# A fitted model's guesses for known or invented materials

Calculations on interstitial aluminum (Alᵢ) diffusion in CaLaY₇Mg₇Al₈ [P3m1] (path: the easiest) with ML-r2SCAN on a learned potential's paths yield a migration barrier of 0.8 eV.

Calculations on interstitial zirconium (Zrᵢ) diffusion in Zr₅SiC₃ [P6₃/mmc] (path: the easiest) with ML-r2SCAN on a learned potential's paths yield a migration barrier of 1.2 eV.